Surrogate-model predictions

1. polar orthorhombic HfO2, Na interstitial beside interstitial H: ML-estimated HSE06 (remark: shallow levels aren't counted) thermodynamic +2/0 level above the valence band 3.8 eV